Properties predicted by machine learning (not calculations)

When the Co(Bi) alloy at 450 K is calculated with ML-DFT (r2SCAN), the free energy of grain boundary segregation is -1.1 eV.
We ran ML-r²SCAN+rVV10 on Mo2Te3 (1-10) [P-1] and found that its specific surface energy is 0.3 J m⁻².
When interstitial Al in NaAlGa2Ni2GeS9 [P21] is calculated with ML-r²SCAN+rVV10 with HSE06 band edges (remark: further charges may be stable), the acceptor level (0/−) above E_v is 2.3 eV.
We ran ML-r²SCAN+rVV10, quasi-harmonic to first order on ZnIn2SiAs4 [I-42m] and found that its direction-averaged linear expansion coefficient α_L(300 K) computed with the r2SCAN functional is 6 ppm/K.
We ran ML-r²SCAN+U and HSE06 on LaMnBi2O6 [P-3m1] and found that its static dielectric constant κ is 35.
We ran ML-r²SCAN with HSE06's shift on Ta16.8Zr13.7O69.5 glass (remark: a learned potential made the glass; this method failed a lab check) and found that its predicted Tauc optical gap is 4.8 eV.
We ran ML-DFT (r2SCAN) on Hf13.1Si8.4La6.7Ta5.4O66.4 glass (remark: a learned potential made the glass) and found that its dielectric constant κ (static) is 15.
When Sr0.5Ca0.5Hf0.25Sn0.75O3/SrHfO3, pseudomorphic on SrSnO3(001) is calculated with an ML model of a dielectric-dependent hybrid + spin-orbit coupling (remark: this method failed a lab check), the conduction band offset ΔE_c (positive if lower in Sr0.5Ca0.5Hf0.25Sn0.75O3) is 1.2 eV.
When the RuAl(110)/GaSe monolayer junction is calculated with ML-r²SCAN+rVV10 with HSE06 band edges (remark: this method failed a lab check), the n-type Schottky barrier is 1.0 eV.
We ran ML-r²SCAN+U on La3SO6 [Ia-3] (remark: without LO-TO splitting) and found that its top zone-centre optical mode is 727 cm⁻¹.
We ran ML-DFT (PBEsol) on YTmCo2 [Pmma] and found that its shear elastic modulus is 36 GPa.
We ran ML-DFT (r2SCAN) on MgIrPtZn [F-43m] and found that its shear elastic modulus is 84 GPa.
When the (101) surface of Na5Co2S5 [I4mm] is calculated with ML-DFT (r2SCAN), the adsorption energy E_ads of H at the r2SCAN level is -0.4 eV.
We ran ML-r²SCAN+rVV10 on the (001) surface of Nb2Zn15Pd3Au4 [P4/mmm] and found that its specific surface energy is 1.2 J m⁻².
When LaSc5P6 [C2/m] is calculated with ML-DFT (r2SCAN), the shear elastic modulus is 62 GPa.
We ran ML-DFT (r2SCAN) on SbAsP2S6 [P2_1] and found that its r2SCAN high-frequency relative permittivity is 6.8.
When Na(110) on ThO2(110) (fluorite structure) is calculated with ML-r²SCAN+rVV10 (remark: this method failed a lab check), the work of separation (WoS) is 0.8 J m⁻².
We ran ML-DFT (r2SCAN) on MnFe3H [I4mm] and found that its predicted band-gap energy is 0.0 eV.
When the (0001) surface of NbNiSn [P63/mmc] is calculated with ML-RPBE, the RPBE adsorption energy of CH3 is 0.5 eV.
We ran an ML model of the study of a defect (r²SCAN, against HSE06's band edges) on La on K's site in K3Al2P3 [P21/m] (remark: further charges may be stable) and found that its defect formation energy at mid-gap under the most favorable growth conditions is 1.2 eV.
When SiTeSe glass (atomic ratio Si:Te:Se = 39:42:19) is calculated with ML-r²SCAN with HSE06's shift (remark: a learned potential made the glass; this method failed a lab check), the predicted Tauc optical gap is 1.5 eV.
When a missing Al atom in scandium orthoaluminate [Pbcn] is calculated with ML-hybrid DFT (HSE06) (remark: further charges may be stable), the acceptor level (0/−) above E_v is 1.7 eV.
We ran ML-r²SCAN with HSE06 band edges on Ti2Ga deposited on AlAs(001) (remark: this method failed a lab check) and found that its n-type Schottky barrier is 0.8 eV.
When La2CeZr2N6 [Pnma] is calculated with ML-DFT (r2SCAN), the enthalpy of formation is -1.7 eV/atom.
When a CoPt(001) [P4/mmm]/SrBi2Ta2O9(100) [Cmc2_1] stack is calculated with ML-r²SCAN+rVV10 with HSE06 band edges (remark: this method failed a lab check), the n-type Schottky barrier is 0.9 eV.
We ran ML-r²SCAN+rVV10 on BaTi3Te5AuSe [Amm2] and found that its shear elastic modulus is 27 GPa.
We ran ML-DFT (r2SCAN) on RbHgCl3 [P3_2] and found that its r2SCAN high-frequency relative permittivity is 3.4.
When GeSClF (100) [Pna2_1] is calculated with ML-DFT (r2SCAN), the specific surface energy is 0.0 J m⁻².
When Pnma HfSi(001) on P63mc AlN(10-10) is calculated with ML-r²SCAN+rVV10 with HSE06 band edges (remark: this method failed a lab check), the n-type Schottky barrier is 2.5 eV.
We ran ML-DFT (r2SCAN) on Ag3Zn2Ga2 [C2/m] and found that its shear elastic modulus is 20 GPa.
We ran ML-HSE06 + spin-orbit coupling on Al0.6875Ga0.3125P0.625Sb0.375/Al0.6875Ga0.3125As0.4375P0.5625, pseudomorphic on GaAs(001) (remark: this method failed a lab check) and found that its valence band offset ΔE_v (positive if lower in Al0.6875Ga0.3125As0.4375P0.5625) is 0.6 eV.
We ran an ML model of a dielectric-dependent hybrid + spin-orbit coupling on SrHfO3/NaSbO3, pseudomorphic on Sr0.5Pb0.5Sn0.5Ti0.5O3(001) (remark: this method failed a lab check) and found that its valence band offset ΔE_v (positive if lower in NaSbO3) is 0.2 eV.